Rough figures, taken from calculations and perturbed at random

At the approximate r2SCAN level, Ca in interstitial configuration [+2] in Ga2O3 (β-phase) shows a migration energy (along [0 1 0]) of 0.77 eV. According to approximate r2SCAN, N_O–V_O pair in the -1 charge state in garnet Y3Al5O12 (remark: At the highest saddle the closed shell isn't the lowest electronic state) has a kinetic barrier to long-range diffusion (along [1 -1 -1]) of 3.38 eV. At the approximate r2SCAN level, Sn(Ge) diffusing via V(Ge) [-4] in GeO2 (rutile) shows a migration barrier (along [0 0 1]) of 3.3 eV. According to approximate r2SCAN, interstitial He diffusion in Ir (space group Fm-3m) (fcc) has a migration enthalpy (in all three dimensions) of 0.37 eV. According to approximate HSE06, interstitially diffusing H with charge +1 in InGaZnO4 (space group P2/m) (ordered crystalline) has a long-range migration barrier (along [0 1 0]) of 0.67 eV. At the approximate r2SCAN level, Nb_Ni bound to a nearest-neighbour Ni vacancy in NiSi2 (space group Fm-3m) (fluorite-type) (remark: The r2SCAN search in 96 sites also met a path whose top is at only about 2.6 eV) shows a migration barrier (in all three dimensions) of 2.87 eV. At the approximate r2SCAN level, Hf atom at an interstitial site in charge state +2 in ZnS (zinc-blende) shows a diffusion barrier (in all three dimensions) of 1.03 eV. According to approximate r2SCAN, diffusing K interstitials in charge state +1 in diamond has a diffusion barrier (in all three dimensions) of 2.36 eV. According to approximate r2SCAN, the +2 state of interstitial Mg atoms in ZrO2 (space group P21/c) (monoclinic) has a hopping barrier for long-range diffusion (in all three dimensions) of 2.18 eV. According to approximate r2SCAN, interstitial K carrying total charge +1 in SiC (4H) (remark: r2SCAN's barrier changed by -0.42 eV from the smaller supercell to the larger, so it may not be converged in the cell's size; At the highest saddle the closed shell isn't the lowest electronic state) has a migration barrier (within the (0 0 1) plane) of 1.7 eV. According to approximate r2SCAN, C atom at an interstitial site in charge state 0 in ZnSe (space group F-43m) (zinc-blende, unpaired electrons: 2) (remark: If the spin changes on the way, to 0 unpaired electrons, the barrier in r2SCAN could be as low as 0.99 eV; If the spin changes on the way, to 0 unpaired electrons, the barrier in HSE06 could be as low as 0.88 eV; In r2SCAN, in the smaller cell, this record's own spin lies at only 0.86 eV at the highest saddle of the path with 0 unpaired electrons) has a rate-limiting migration barrier (in all three dimensions) of 1.62 eV. At the approximate HSE06 level, the interstitial Pd atom carrying total charge 0 in LiTaO3 (space group R3c) (rhombohedral) (remark: In r2SCAN a form with the displaced host atom further from the guest, or the host further rearranged, lies up to 0.4 eV below the lowest compact form) shows a migration barrier (within the (0 0 1) plane) of 0.76 eV. According to approximate r2SCAN, Zn on B moving with a neighbouring V_B in the -4 charge state in BAs (zinc-blende) (remark: The guest and the vacancy have formal charges of one sign, so they may repel, and be kept together only by the definition; In r2SCAN a form with the empty site further from the guest, or the host further rearranged, lies up to 0.2 eV below the lowest compact form; The r2SCAN search in 216 sites also met a path whose top is at only about 3.1 eV) has a migration barrier (in all three dimensions) of 3.83 eV. According to approximate r2SCAN, Cl substituting O and migrating via a O vacancy carrying total charge +1 in Al2O3 (space group R-3c) (corundum) (remark: At the highest saddle the closed shell isn't the lowest electronic state) has an activation energy for migration (within the (0 0 1) plane) of 5.02 eV. According to approximate r2SCAN, F interstitial with charge -1 in Cu2O (space group Pn-3m) (cuprite) (remark: The lowest form's or the saddle's largest moves, in the smaller cell and then in HSE06, add up to over 0.8 Å, so HSE06's value is less sure) has an energy barrier for diffusion (excluding formation) (in all three dimensions) of 0.22 eV. According to approximate r2SCAN, W_int carrying total charge +6 in hafnon, HfSiO4 has a migration barrier (along [0 0 1]) of 1.84 eV. According to approximate r2SCAN, interstitial S [0] in InP (space group F-43m) (zinc-blende) has a diffusion barrier (in all three dimensions) of 0.51 eV. At the approximate HSE06 level, F_O–V_O pair with charge +3 in HfO2 (space group Pca21) (polar orthorhombic) (remark: The guest and the vacancy have formal charges of one sign, so they may repel, and be kept together only by the definition) shows a migration barrier (along [0 0 1]) of 0.94 eV. At the approximate r2SCAN level, H on interstitial sites in the -1 charge state in Si3N4 (space group P63/m) (β-phase) shows a kinetic barrier to long-range diffusion (along [0 0 1]) of 0.12 eV. According to approximate r2SCAN, Sn migration by the interstitial mechanism in AlAs (space group F-43m) (zinc-blende, charge +2) has a kinetic barrier to long-range diffusion (in all three dimensions) of 1.09 eV. At the approximate r2SCAN level, F in interstitial configuration carrying total charge +1 in zircon, ZrSiO4 (remark: At the highest saddle the closed shell isn't the lowest electronic state) shows an energy barrier for diffusion (excluding formation) (along [0 1 0]) of 1.11 eV. According to approximate r2SCAN, Co migration by the interstitial mechanism in MoS2 (space group P63/mmc) (bulk 2H, charge 0, unpaired electrons: 1) has a hopping barrier for long-range diffusion (within the (0 0 1) plane) of 0.98 eV.